| crystal | space group | system | method | remark | result |
|---|---|---|---|---|---|
| amorphous Nb0.6Hf0.4O1.67N0.42 on GaN | - | - | ML-r2SCAN with hybrid band edges | a learned potential made the glass; this method failed a lab check | conduction band offset (Nb$_{0.6}$Hf$_{0.4}$O$_{1.67}$N$_{0.42}$ relative to GaN) 0.43 eV |
| GeN$_{2}$Zn | I-42d, #122 | (116) facet | ML-DFT-r2SCAN | - | γ$_{surf}$ 2.27 J m⁻² |
| interface of MgS$_{0.4375}$Se$_{0.4375}$Te$_{0.125}$ with AlSb$_{0.875}$As$_{0.125}$ on InP(001) | - | - | ML-HSE06 with spin–orbit coupling | this method failed a lab check | hole barrier from MgS$_{0.4375}$Se$_{0.4375}$Te$_{0.125}$ into AlAs$_{0.125}$Sb$_{0.875}$ -2.02 eV |
| interface of Pb$_{0.5}$Ca$_{0.5}$TiO$_{3}$ with BiScO$_{3}$ on SrSnO$_{3}$(001) | - | - | an ML model of a dielectric-dependent hybrid with spin–orbit coupling | this method failed a lab check | electron barrier from Ca$_{0.5}$Pb$_{0.5}$TiO$_{3}$ into BiScO$_{3}$ 0.76 eV |
| hexagonal Tl(10-10) on hexagonal PbI$_{2}$(0001) [4H polytype] | - | - | ML-r2SCAN+rVV10 with HSE06 band edges | this method failed a lab check | n-type SBH -0.45 eV |
| C$_{14}$H$_{10}$CdO$_{6}$ | P2/c, #13 | (010) facet | ML-r2SCAN+rVV10 | - | ionization energy 5.83 eV |
| a-Se$_{52}$Sb$_{32}$As$_{9}$Ge$_{7}$ | - | - | ML-DFT-r2SCAN | a learned potential made the glass | static relative permittivity 21.5 |
| C12H12GaCl2N | P21 | - | ML-DFT-HSE06 | - | estimated bandgap 4.14 eV |
| In$_{2}$S$_{5}$ | Cc, #9 | (010) facet, from the bulk band edges | ML-r2SCAN+rVV10 | - | ionization energy 5.89 eV |
| Be$_{6}$Rh$_{6}$Sb$_{4}$Zr$_{3}$ | R-3, #148 | - | ML-DFT-r2SCAN | - | estimated bandgap 0.00 eV |
| CdCuSe$_{4}$ | P2$_{1}$/c, #14 | - | ML-DFT-r2SCAN | - | E$_{f}$ -0.27 eV atom⁻¹ |
| Sn(100) on a Si-ended La$_{2}$SiO$_{5}$(010) substrate | - | - | ML-r2SCAN+rVV10 | this method failed a lab check | interfacial cleavage energy 0.54 J m⁻² |